Estimated by a model fitted to DFT

Q: What does ML-predicted r²SCAN+rVV10 give for an YAg(110) [Pm-3m]/LaOF(100) [P4/nmm] junction (remark: this method failed a lab check: work of separation)?
A: The work of separation (WoS) is 1.18 J m⁻².

Task: estimate the ML-predicted r²SCAN+rVV10 result for a TiRe(110) [Pm-3m]/Rb2TeCl6(110) [Fm-3m] junction (remark: this method failed a lab check: work of separation).
Answer: work of separation (WoS) 1.79 J m⁻²

Q: What does ML-predicted r²SCAN+rVV10 give for a BeSe(110) [F-43m]/Sb2TeSe2(0001) [R3m] junction?
A: The work of separation (WoS) is 0.25 J m⁻².

Q: What does ML-predicted r²SCAN+rVV10 give for a TaIr3(111) [Pm-3m]/Pd3Sn(111) [Pm-3m] junction?
A: The work of separation (WoS) is 4.48 J m⁻².

Q: What does ML-predicted r²SCAN+rVV10 give for Al3Sc(111) on Si-ended W5Si3(110) (W5Si3 structure) (remark: this method has passed no lab check, and failed one on pairs that react)?
A: The interfacial cleavage energy is 2.39 J m⁻².

Q: What does ML-predicted r²SCAN+rVV10 give for an Ag3Sn(021) [Pmmn]/TiAl3(101) [I4/mmm] junction?
A: The work of separation (WoS) is 2.34 J m⁻².

Task: estimate the ML-predicted r²SCAN+rVV10 result for a NdPt2(110) [Fd-3m]/Ti2N(111) [P4_2/mnm] junction.
Answer: work of separation (WoS) 3.72 J m⁻²

Task: estimate the ML-predicted r²SCAN+rVV10 result for Ru(0001) on Al2SiO5(101) (andalusite structure) (remark: this method failed a lab check: a work of adhesion's change between two substrates).
Answer: interfacial cleavage energy 1.08 J m⁻²

Q: What does ML-predicted r²SCAN+rVV10 give for a RuSb2(110) [Pnnm]/Ga2AsP(100) [P-4m2] [zincblende (110)] junction?
A: The work of separation (WoS) is 0.8 J m⁻².

Task: estimate the ML-predicted r²SCAN+rVV10 result for P6222 TaGe2(10-10) on Pm-3n V3Ge(110).
Answer: work of separation (WoS) 5.01 J m⁻²

Task: estimate the ML-predicted r²SCAN+rVV10 result for a Sc2Se3(001) [Fddd]/RbCaF3(110) [Pm-3m] junction.
Answer: work of separation (WoS) 1.1 J m⁻²

Task: estimate the ML-predicted r²SCAN+rVV10 result for R-3m RbTmS2(0001) on P63/mmc InSe(0001).
Answer: work of separation (WoS) 0.26 J m⁻²

Task: estimate the ML-predicted r²SCAN+rVV10 result for a Pd(100) [Fm-3m]/Th(111) [Fm-3m] junction.
Answer: work of separation (WoS) 4.81 J m⁻²

Q: What does ML-predicted r²SCAN+rVV10 give for I41/amd Mg2NF(001) on Fm-3m CaS(100)?
A: The work of separation (WoS) is 1 J m⁻².

Task: estimate the ML-predicted r²SCAN+rVV10 result for I41md NbAs(001) on R-3m NaInS2(10-14) (remark: this method failed a lab check: work of separation).
Answer: work of separation (WoS) 2.24 J m⁻²

Task: estimate the ML-predicted r²SCAN+rVV10 result for F-43m InSb(110) on F-43m ScPdSb(110).
Answer: work of separation (WoS) 1.77 J m⁻²

Q: What does ML-predicted r²SCAN+rVV10 give for Au(001) on top of Sc-terminated aluminium diboride-type ScB2(11−21) (remark: this method has passed no lab check, and failed one on pairs that react)?
A: The interfacial cleavage energy is 2.73 J m⁻².

Q: What does ML-predicted r²SCAN+rVV10 give for a Sr3SiO(010) [Pnma]/Gd2Ti2O7(100) [Fd-3m] junction?
A: The work of separation (WoS) is 1.97 J m⁻².

Task: estimate the ML-predicted r²SCAN+rVV10 result for Im-3m Nb(111) on R-3m RbYS2(0001) (remark: this method failed a lab check: work of separation).
Answer: work of separation (WoS) 0.27 J m⁻²

Task: estimate the ML-predicted r²SCAN+rVV10 result for Pmmn Ag3Sn(021) on I4/m Hf5Te4(110).
Answer: work of separation (WoS) 1.12 J m⁻²

Task: estimate the ML-predicted r²SCAN+rVV10 result for a Si(110) [Fd-3m]/SrTiN2(001) [P4/nmm] junction.
Answer: work of separation (WoS) 0.82 J m⁻²

Task: estimate the ML-predicted r²SCAN+rVV10 result for a MgIn2S4(100) [Fd-3m]/BaO(100) [Fm-3m] junction.
Answer: work of separation (WoS) 0.64 J m⁻²

Q: What does ML-predicted r²SCAN+rVV10 give for a Be(0001) [P6_3/mmc]/TaN(10-10) [P-6m2] junction?
A: The work of separation (WoS) is 1.95 J m⁻².

Q: What does ML-predicted r²SCAN+rVV10 give for a Ta2C(01-11) [P-3m1]/Ni5Ge3(110) [C2] junction?
A: The work of separation (WoS) is 3.57 J m⁻².